Machine-learning estimates, not calculations

According to estimated r²SCAN+rVV10, a film of Zr3Te (101) (I-4) on MgBr2 (0001) (P-3m1) (remark: this method failed a lab check: work of separation) has a work of separation of 0.42 J/m². According to estimated r²SCAN+rVV10, a film of RuSi (110) (P2_13) on CdS (110) (F-43m) has a work of separation of 1.38 J/m². According to estimated r²SCAN+rVV10, Pm-3m TiRu(100) on Cc Cu2GeSe3(010) (remark: this method failed a lab check: work of separation) has a work of separation of 3.19 J/m². According to estimated r²SCAN+rVV10, a film of BP (110) (F-43m) on RuSi (110) (P2_13) has a work of separation of 2.84 J/m². At the estimated r²SCAN+rVV10 level, the Rh (001)/scheelite-type CaMoO4 (112) interface (remark: this method failed a lab check: a work of adhesion's change between two substrates) shows a work of separation of 1.08 J/m². At the estimated r²SCAN+rVV10 level, a film of Nb (110) (Im-3m) on YPd3 (110) (Pm-3m) shows a work of separation of 3.95 J/m². According to estimated r²SCAN+rVV10, the Al (001)/TaN (10−10) (tungsten carbide type) interface (remark: this method has passed no lab check, and failed one on pairs that react) has a work of separation of 2 J/m². According to estimated r²SCAN+rVV10, P6/mmm HfB2(0001) on F-43m AgI(100) (remark: this method failed a lab check: work of separation) has a work of separation of 2.18 J/m².